Estimated by a model fitted to DFT

Task: estimate the surrogate HSE06 hybrid DFT result for a Cl_{C}-N_{C} pair in 4H-silicon carbide.
Answer: binding energy (positive if they attract) (Cl_C(+1) + N_C(+1) → Cl_C–N_C(+2)) -0.07 eV

Task: estimate the ML-estimated HSE06 hybrid DFT result for a F_{O}-I_{O} pair in rutile tin dioxide in P4_2/mnm (remark: shallow levels aren't counted).
Answer: transition level above valence band (+4/+2) 0.1 eV